| crystal | space group | case | theory | remark | result |
|---|---|---|---|---|---|
| LaMnSn2 | Cmcm | (131) surface | ML-r²SCAN | - | work function Φ 3.80 eV |
| RbSbO(OH)4 | P-1, No. 2 | - | ML-r²SCAN | - | hole effective mass m_h* 16.8 mₑ |
| P6/mmm ThNi2(10-10) on Pm-3m Ca3PN(110) | - | - | ML-r2SCAN+rVV10 with HSE06 band edges | this method failed a lab check | electron barrier height 1.13 eV |
| BiGaO3 | Pc, No. 7 | - | ML-HSE06 | - | predicted band gap E_g 3.75 eV |
| Y4Ni3Pt | Pm, No. 6 | (011) surface | ML-r²SCAN | - | work function Φ 2.94 eV |
| IrSn9O20 | C2/m, No. 12 | - | ML-r²SCAN | - | electron effective mass 1.63 mₑ |
| PbHfO3/KNbO3 on PbTiO3(001) | - | - | an ML model of a dielectric-dependent hybrid + SOC | this method failed a lab check | conduction band lineup (KNbO3 measured from PbHfO3) -1.06 eV |
| La3ZrSi7Ag21Hg4O33 | R3 | - | ML-r²SCAN | - | shear modulus G 19.9 GPa |
| molybdenum sulfide selenide | P-3m1, No. 164 | substitutional nitrogen impurity at the sulfur site | an ML model of the study of a defect (r2SCAN+rVV10, against HSE06's band edges) | further charges may be stable | E_form (mid-gap Fermi level, growth conditions favoring the defect) 1.21 eV |
| ZrSi2O6 | C2/c | interstitial Ta | an ML model of the study of a defect (r2SCAN, against HSE06's band edges) | further charges may be stable | E_form (mid-gap Fermi level, growth conditions favoring the defect) 1.76 eV |
| Ni3Ir8 | C2/m, No. 12 | (113) surface | ML-r²SCAN | - | E_ad of O using r²SCAN 0.22 eV |
| CsMnBiWO7 | Immm | - | ML-PBEsol+U | - | ion-clamped dielectric constant 8.1 |